# A fitted model's guesses for possibly hypothetical materials (not calculations)

ML-HSE06+SOC predicts that the AlAs₀.₆₂₅P₀.₃₇₅/GaAs₀.₇₅Sb₀.₂₅ interface, (110) orientation, at the in-plane lattice constant of GaAs (remark: this method failed a lab check) has a CBO (GaAs₀.₇₅Sb₀.₂₅ relative to AlAs₀.₆₂₅P₀.₃₇₅) of 0.10 eV.
ML-HSE06+SOC gives In0.8125Ga0.1875As/In0.625Al0.3125Ga0.0625As on In0.75Al0.25As(001) (remark: this method failed a lab check) a CBO (In₀.₆₂₅Al₀.₃₁₂₅Ga₀.₀₆₂₅As relative to In₀.₈₁₂₅Ga₀.₁₈₇₅As) of 0.39 eV.
ML-HSE06+SOC gives the GaAs₀.₁₈₇₅Sb₀.₈₁₂₅/In₀.₁₈₇₅Al₀.₁₈₇₅Ga₀.₆₂₅As₀.₁₂₅Sb₀.₈₇₅ interface, (110) orientation, at the in-plane lattice constant of InAs (remark: this method failed a lab check) a CBO (In₀.₁₈₇₅Al₀.₁₈₇₅Ga₀.₆₂₅As₀.₁₂₅Sb₀.₈₇₅ relative to GaAs₀.₁₈₇₅Sb₀.₈₁₂₅) of 0.29 eV.
ML-HSE06+SOC gives the Ge/Si₀.₉₃₇₅Ge₀.₀₆₂₅ interface, (001) orientation, at the in-plane lattice constant of GaAs (remark: this method failed a lab check) a CBO (Si₀.₉₃₇₅Ge₀.₀₆₂₅ relative to Ge) of -0.66 eV.
ML-HSE06+SOC gives the ZnS₀.₂₅Se₀.₇₅/In₀.₆₂₅Al₀.₀₆₂₅Ga₀.₃₁₂₅As₀.₆₂₅P₀.₃₇₅ interface, (001) orientation, at the in-plane lattice constant of GaAs (remark: this method failed a lab check) a CBO (In₀.₆₂₅Al₀.₀₆₂₅Ga₀.₃₁₂₅As₀.₆₂₅P₀.₃₇₅ relative to ZnS₀.₂₅Se₀.₇₅) of -0.38 eV.
ML-HSE06+SOC gives In0.375Ga0.625As0.875P0.125/In0.375Ga0.625P on AlAs0.8125P0.1875(110) (remark: this method failed a lab check) a CBO (In₀.₃₇₅Ga₀.₆₂₅P relative to In₀.₃₇₅Ga₀.₆₂₅As₀.₈₇₅P₀.₁₂₅) of 0.40 eV.
ML-HSE06+SOC gives the In₀.₇₅Al₀.₂₅As/In₀.₈₇₅Al₀.₁₂₅As interface, (001) orientation, at the in-plane lattice constant of GaAs (remark: this method failed a lab check) a CBO (In₀.₈₇₅Al₀.₁₂₅As relative to In₀.₇₅Al₀.₂₅As) of -0.18 eV.
ML-HSE06+SOC predicts that the AlAs/Hg₀.₄₃₇₅Zn₀.₅₆₂₅S₀.₄₃₇₅Se₀.₅₆₂₅ interface, (001) orientation, at the in-plane lattice constant of GaAs (remark: this method failed a lab check) has a CBO (Hg₀.₄₃₇₅Zn₀.₅₆₂₅S₀.₄₃₇₅Se₀.₅₆₂₅ relative to AlAs) of -0.98 eV.
ML-HSE06+SOC gives the In₀.₆₈₇₅Ga₀.₃₁₂₅As/GaAs₀.₅₆₂₅Sb₀.₄₃₇₅ interface, (001) orientation, at the in-plane lattice constant of InP (remark: this method failed a lab check) a CBO (GaAs₀.₅₆₂₅Sb₀.₄₃₇₅ relative to In₀.₆₈₇₅Ga₀.₃₁₂₅As) of 0.52 eV.
ML-HSE06+SOC gives the Al₀.₂₅Ga₀.₇₅As/GaP interface, (001) orientation, at the in-plane lattice constant of GaAs (remark: this method failed a lab check) a CBO (GaP relative to Al₀.₂₅Ga₀.₇₅As) of -0.16 eV.
ML-HSE06+SOC gives Al0.8125Ga0.1875As/In0.125Al0.4375Ga0.4375As on GaAs(001) (remark: this method failed a lab check) a CBO (In₀.₁₂₅Al₀.₄₃₇₅Ga₀.₄₃₇₅As relative to Al₀.₈₁₂₅Ga₀.₁₈₇₅As) of 0.08 eV.
ML-HSE06+SOC predicts that the In₀.₆₈₇₅Al₀.₃₁₂₅As/Al₀.₂₅Ga₀.₇₅As₀.₀₆₂₅Sb₀.₉₃₇₅ interface, (001) orientation, at the in-plane lattice constant of InP (remark: this method failed a lab check) has a CBO (Al₀.₂₅Ga₀.₇₅As₀.₀₆₂₅Sb₀.₉₃₇₅ relative to In₀.₆₈₇₅Al₀.₃₁₂₅As) of 0.68 eV.
ML-HSE06+SOC gives the In₀.₉₃₇₅Al₀.₀₆₂₅As/Cd₀.₆₈₇₅Mg₀.₃₁₂₅Se₀.₈₇₅Te₀.₁₂₅ interface, (001) orientation, at the in-plane lattice constant of GaSb (remark: this method failed a lab check) a CBO (Cd₀.₆₈₇₅Mg₀.₃₁₂₅Se₀.₈₇₅Te₀.₁₂₅ relative to In₀.₉₃₇₅Al₀.₀₆₂₅As) of 0.56 eV.
ML-HSE06+SOC gives the In₀.₂₅Ga₀.₇₅As/In₀.₈₁₂₅Ga₀.₁₈₇₅P interface, (001) orientation, at the in-plane lattice constant of InP (remark: this method failed a lab check) a CBO (In₀.₈₁₂₅Ga₀.₁₈₇₅P relative to In₀.₂₅Ga₀.₇₅As) of 0.29 eV.
ML-HSE06+SOC predicts that AlAs0.875Sb0.125/GaAs0.5625P0.4375 on GaAs(001) (remark: this method failed a lab check) has a CBO (GaAs₀.₅₆₂₅P₀.₄₃₇₅ relative to AlAs₀.₈₇₅Sb₀.₁₂₅) of 0.21 eV.
ML-HSE06+SOC gives the MgS₀.₉₃₇₅Se₀.₀₆₂₅/Al₀.₈₁₂₅Ga₀.₁₈₇₅As interface, (001) orientation, at the in-plane lattice constant of GaAs (remark: this method failed a lab check) a CBO (Al₀.₈₁₂₅Ga₀.₁₈₇₅As relative to MgS₀.₉₃₇₅Se₀.₀₆₂₅) of -0.12 eV.